A fitted model's guesses for materials that may not exist

formula	theory	unrelaxed interfacial cleavage energy [J m⁻²]
monolayer BiOBr on Pd(100)	ML-r2SCAN+rVV10	0.80
ML PtTe₂/Au(100)	ML-r2SCAN+rVV10	1.06
ML ZrS₃/AuIn₂(111)	ML-r2SCAN+rVV10	0.45
ML GeSe/Pt(110)	ML-r2SCAN+rVV10	3.64
ML WSi₂N₄/Zr(0001)	ML-r2SCAN+rVV10	0.79
ML MoSSe (Se side down)/NbN(100)	ML-r2SCAN+rVV10	0.95
ML PtS₂/Hf(0001)	ML-r2SCAN+rVV10	4.92
ML PdSe₂/TaC(100)	ML-r2SCAN+rVV10	1.49